Estimates for ideal, clean interfaces

| crystal | method | remark | work of separation W$_{sep}$ [J/m2] |
|---|---|---|---|
| P63/mmc Tb(10-10) on Fm-3m BaS(100) | ML-predicted r2SCAN+rVV10 | this method failed a lab check: work of separation | 0.7 |
| P63/mmc Tc(0001) on I-42d AgGaTe2(110) | ML-predicted r2SCAN+rVV10 | this method failed a lab check: work of separation | 2 |
| BaGeF$_6$(10$\bar{1}$0) on wurtzite CuI(10$\bar{1}$0) | ML-predicted r2SCAN+rVV10 | - | 0.2 |
| Rb$_2$PtS$_2$(001) on cubic ZnS(110) | ML-predicted r2SCAN+rVV10 | - | 0.3 |